Within ML-r2SCAN+rVV10, the MoWO$_{5}$(110) surface (I$\bar{4}$2d) is found to have a specific surface energy of 1.10 J/m².

The (100) surface of MnTi2O6 (I41md) was studied in ML-DFT (r2SCAN), where its specific surface energy equals 0.95 J/m².